ML estimates for known or invented materials (not calculations):

orthorhombic strontium aluminum selenide SrAl2Se4 (space group Fddd, no. 70), Mg_Al, at the defect's most favorable μ limit; ML-r²SCAN+rVV10 with HSE06 band edges (remark: further charges may be stable); formation energy with Fermi level in mid gap: -0.02 eV
hexagonal intermetallic SrPd2Cu3 (space group P6/mmm, no. 191); ML-DFT (r2SCAN); formation energy: -0.30 eV/atom
cubic titanium vanadium oxide TiV2O4 (space group Fd-3m, no. 227), paired Ti-on-V and V-on-Ti antisites, charge: 0; ML-r²SCAN+U; energy to exchange two nearby atoms: 0.89 eV
Pb3SeS2 (space group I4/mmm); ML-DFT (r2SCAN); hole mass: 0.156 m_e
nickel germanide/Ga2AsP(001) Schottky contact; ML-r²SCAN with HSE06 band edges (remark: this method failed a lab check); electron barrier: 1.11 eV
1L-ZrSe2 contacted by iridium ditelluride; ML-r²SCAN+rVV10; unrelaxed work of separation: 0.30 J/m²
amorphous Al–Si–O (31.2 at.% Al, 7.3 at.% Si and 61.5 at.% O); ML-DFT (r2SCAN) (remark: a learned potential made the glass); formation energy: -3.07 eV/atom
junction between AlxGa1−xAs (x = 0.125) and Al0.4375Ga0.5625As0.8125Sb0.1875 (substrate: GaAs0.9375Sb0.0625(001)); ML-HSE06 + SOC (remark: this method failed a lab check); electron barrier from the first layer into the second: 0.30 eV